Predictions of a model fitted to DFT for possibly hypothetical materials:

When amorphous Ti49As5Te12Se34 is calculated with ML-r²SCAN (remark: a learned potential made the glass), the static dielectric constant is 19.3.

We ran ML-r²SCAN on melt-quenched amorphous Al-Si-P-B-O (cation ratio Al:Si:P:B = 60:21:14:5) (remark: a learned potential made the glass) and found that its static dielectric constant is 5.96.

We ran ML-r²SCAN on melt-quenched amorphous Si₂₀.₆Al₉.₆Ti₈O₄₂N₁₉.₈ (remark: a learned potential made the glass) and found that its static dielectric constant is 9.2.

We ran ML-r²SCAN on amorphous Al63Hf22Zr15 oxynitride with 28% N (remark: a learned potential made the glass) and found that its static dielectric constant is 14.5.

We ran ML-r²SCAN on melt-quenched amorphous Se-As-Ag-S (35 at.% As, 24 at.% Ag and 4 at.% S, balance Se) (remark: a learned potential made the glass) and found that its static dielectric constant is 20.5.

We ran ML-r²SCAN on melt-quenched amorphous Zn-W-Si-O (cation ratio Zn:W:Si = 70:18:12) (remark: a learned potential made the glass) and found that its static dielectric constant is 11.8.

When melt-quenched amorphous Al₃₀.₂Si₁₀.₆O₄₄.₄N₁₄.₈ is calculated with ML-r²SCAN (remark: a learned potential made the glass), the static dielectric constant is 8.3.

We ran ML-r²SCAN on amorphous B71Al21Si8 oxide (remark: a learned potential made the glass) and found that its static dielectric constant is 4.07.

When melt-quenched amorphous P-Hf-Si-B-O (cation ratio P:Hf:Si:B = 41:31:17:11) is calculated with ML-r²SCAN (remark: a learned potential made the glass), the static dielectric constant is 6.67.

We ran ML-r²SCAN on melt-quenched amorphous Si₃₃.₄B₆.₄O₂₇.₇N₃₂.₅ (remark: a learned potential made the glass) and found that its static dielectric constant is 5.97.

When melt-quenched amorphous Ta-Zn-Li-O (cation ratio Ta:Zn:Li = 66:19:15) is calculated with ML-r²SCAN (remark: a learned potential made the glass), the static dielectric constant is 17.7.

When melt-quenched amorphous Te-S-Ge (34 at.% S and 5 at.% Ge, balance Te) is calculated with ML-r²SCAN (remark: a learned potential made the glass), the static dielectric constant is 25.7.